Estimated by a model fitted to DFT

ML-r²SCAN+rVV10 run on SrMg2As2(10-11) [P-3m1] with a Cu2CdSiTe4(001) [I-42m] overlayer finished: work of separation W_sep = 0.6 J m-2
ML-r²SCAN+rVV10 run on Pd7Se2(001) [P21/c] with a Cu(100) [Fm-3m] overlayer finished: work of separation W_sep = 2.8 J m-2
ML-r²SCAN+rVV10 run on MgTiO3(0001) [R-3] with a CdSe(111)A [F-43m] overlayer finished: work of separation W_sep = 0.6 J m-2
ML-r²SCAN+rVV10 run on Pt3Sn(111) on Sn-ended Zr2SnC(0001) (211 MAX structure) (remark: this method has passed no lab check, and failed one on pairs that react) finished: work of separation W_sep = 2.7 J m-2
ML-r²SCAN+rVV10 run on P63/mmc NbSe2(0001) on F-43m CdTe(111)B (remark: this method failed a lab check: work of separation) finished: work of separation W_sep = 0.4 J m-2
ML-r²SCAN+rVV10 run on CuAu(001) [P4/mmm] with a W2B(101) [I4/mcm] overlayer finished: work of separation W_sep = 4.6 J m-2
ML-r²SCAN+rVV10 run on Pr2O2S(0001) [P-3m1] with an YPd3(111) [Pm-3m] overlayer (remark: this method failed a lab check: work of separation) finished: work of separation W_sep = 1.3 J m-2
ML-r²SCAN+rVV10 run on InP(100) [F-43m] with a LiRhO2(10-14) [R-3m] overlayer finished: work of separation W_sep = 1.7 J m-2
ML-r²SCAN+rVV10 run on I-4 Cu2ZnSnSe4(100) on C2/c BiVO4(010) finished: work of separation W_sep = 0.3 J m-2
ML-r²SCAN+rVV10 run on Fe3Al(111) [Fm-3m] with a Cu(100) [Fm-3m] overlayer finished: work of separation W_sep = 3.1 J m-2
ML-r²SCAN+rVV10 run on Cu(111) [Fm-3m] with a TbZn(110) [Pm-3m] overlayer finished: work of separation W_sep = 2.8 J m-2
ML-r²SCAN+rVV10 run on Pd5B2(100) [C2/c] with a Na(110) [Im-3m] overlayer finished: work of separation W_sep = 1.8 J m-2
ML-r²SCAN+rVV10 run on NiB(010) [Cmcm] with a HoRh(110) [Pm-3m] overlayer finished: work of separation W_sep = 3 J m-2
ML-r²SCAN+rVV10 run on W5Si3(110) [I4/mcm] with a Pd2Si(11-21) [P-62m] overlayer finished: work of separation W_sep = 3.7 J m-2
ML-r²SCAN+rVV10 run on Pm-3m ScPt(110) on Pnma LaRhO3(100) (remark: this method failed a lab check: work of separation) finished: work of separation W_sep = 3.6 J m-2
ML-r²SCAN+rVV10 run on P63/mmc Tl(10-11) on Pm-3m MgPd(110) finished: work of separation W_sep = 1.5 J m-2